Estimates for ideal, clean interfaces

{"formula": "tetragonal Hf3Te2(001)/tetragonal ZrO2(001) interface", "xc": "ML-estimated r2SCAN+rVV10", "remark": "this method failed a lab check: work of separation", "work of separation [J/m²]": 0.5}
{"formula": "orthorhombic Ni2Si(001)/cubic CoSi2(111) interface", "xc": "ML-estimated r2SCAN+rVV10", "work of separation [J/m²]": 3.2}